Properties predicted by machine learning for materials that may not exist (not first-principles results):

Q: What does ML-DFT-r2SCAN give for a solid solution of bromine in iridium at a temperature of 550 K?
A: The free energy of segregation to grain boundaries is -1.82 eV.

Q: What does ML-DFT-r2SCAN give for Y in Al at 400 K?
A: The free energy of segregation to grain boundaries is -0.95 eV.

Q: What does ML-DFT-r2SCAN give for Au in Cu at 500 K?
A: The free energy of segregation to grain boundaries is -0.33 eV.

Task: estimate the ML-DFT-r2SCAN result for a solid solution of iodine in silver at a temperature of 550 K.
Answer: free energy of segregation to grain boundaries -0.64 eV

Task: estimate the ML-DFT-r2SCAN result for N in Mo at 400 K.
Answer: free energy of segregation to grain boundaries -2.23 eV

Task: estimate the ML-DFT-r2SCAN result for a solid solution of zinc in cobalt at a temperature of 850 K.
Answer: free energy of segregation to grain boundaries -0.16 eV

Q: What does ML-DFT-r2SCAN give for N in Ni at 600 K?
A: The free energy of segregation to grain boundaries is -0.85 eV.

Task: estimate the ML-DFT-r2SCAN result for Pb in Au at 800 K.
Answer: free energy of segregation to grain boundaries -0.45 eV

Task: estimate the ML-DFT-r2SCAN result for Nb in Pt at 650 K.
Answer: free energy of segregation to grain boundaries -0.06 eV

Q: What does ML-DFT-r2SCAN give for Co in Mo at 400 K?
A: The free energy of segregation to grain boundaries is -1.09 eV.

Q: What does ML-DFT-r2SCAN give for O in Ag at 400 K?
A: The free energy of segregation to grain boundaries is -0.42 eV.

Task: estimate the ML-DFT-r2SCAN result for a solid solution of rhenium in titanium at a temperature of 650 K.
Answer: free energy of segregation to grain boundaries -0.44 eV

Task: estimate the ML-DFT-r2SCAN result for a solid solution of titanium in ruthenium at a temperature of 900 K.
Answer: free energy of segregation to grain boundaries -0.28 eV

Task: estimate the ML-DFT-r2SCAN result for a solid solution of scandium in molybdenum at a temperature of 700 K.
Answer: free energy of segregation to grain boundaries -0.50 eV

Q: What does ML-DFT-r2SCAN give for Te solute in hcp Co at 450 K?
A: The free energy of segregation to grain boundaries is -0.79 eV.

Task: estimate the ML-DFT-r2SCAN result for Zn in Ir at 700 K.
Answer: free energy of segregation to grain boundaries -0.31 eV

Q: What does ML-DFT-r2SCAN give for a solid solution of scandium in copper at a temperature of 550 K?
A: The free energy of segregation to grain boundaries is -0.83 eV.

Task: estimate the ML-DFT-r2SCAN result for Zr in Al at 650 K.
Answer: free energy of segregation to grain boundaries -0.43 eV

Q: What does ML-DFT-r2SCAN give for Ga in Cu at 850 K?
A: The free energy of segregation to grain boundaries is -0.22 eV.

Task: estimate the ML-DFT-r2SCAN result for a solid solution of germanium in copper at a temperature of 900 K.
Answer: free energy of segregation to grain boundaries -0.37 eV

Task: estimate the ML-DFT-r2SCAN result for a solid solution of scandium in palladium at a temperature of 600 K.
Answer: free energy of segregation to grain boundaries -0.07 eV

Q: What does ML-DFT-r2SCAN give for a solid solution of bromine in cobalt at a temperature of 700 K?
A: The free energy of segregation to grain boundaries is -1.20 eV.

Task: estimate the ML-DFT-r2SCAN result for Ge solute in hcp Co at 600 K.
Answer: free energy of segregation to grain boundaries -0.29 eV

Task: estimate the ML-DFT-r2SCAN result for a solid solution of yttrium in palladium at a temperature of 900 K.
Answer: free energy of segregation to grain boundaries -0.38 eV

Task: estimate the ML-DFT-r2SCAN result for Na in Pd at 600 K.
Answer: free energy of segregation to grain boundaries -0.24 eV

Task: estimate the ML-DFT-r2SCAN result for a solid solution of lead in silver at a temperature of 450 K.
Answer: free energy of segregation to grain boundaries -0.33 eV

Q: What does ML-DFT-r2SCAN give for a solid solution of rhodium in aluminum at a temperature of 500 K?
A: The free energy of segregation to grain boundaries is -0.51 eV.

Q: What does ML-DFT-r2SCAN give for In in Al at 500 K?
A: The free energy of segregation to grain boundaries is -0.51 eV.

Q: What does ML-DFT-r2SCAN give for Nb in Ni at 850 K?
A: The free energy of segregation to grain boundaries is -0.60 eV.

Q: What does ML-DFT-r2SCAN give for N in Rh at 600 K?
A: The free energy of segregation to grain boundaries is -0.90 eV.

Task: estimate the ML-DFT-r2SCAN result for a solid solution of sodium in tantalum at a temperature of 900 K.
Answer: free energy of segregation to grain boundaries -0.99 eV

Task: estimate the ML-DFT-r2SCAN result for a solid solution of potassium in cobalt at a temperature of 700 K.
Answer: free energy of segregation to grain boundaries -1.86 eV